Estimates, from a fitted model

For each compound: ML-estimated bandgap [electron-volts]; ML-estimated volume per atom [Å³/atom]; ML-estimated Debye temperature [K]; ML-estimated electronic dielectric constant; ML-estimated highest phonon frequency [cm⁻¹]
Ag2HgCl4 | 3.12 24 110 3.7 250
InY(CsTe2)2 | 1.92 41 130 5.4 200
BaSbAgSe3 | 1.57 28 180 8 210
NiC2(ON)2 | 3.43 11.9 380 3.3 2400
Cu12Si17(Ga4O29)2 (P-4) | 3.51 11.9 490 2.8 1100
ReP2H18C6F4 | 3.91 10.0 240 2.6 3100
Ba3MgN2O | 1.28 22 240 5.7 600
Li0.51Zn0.9Ge1.1Ga0.49N3 | 3.13 11.4 570 4.8 830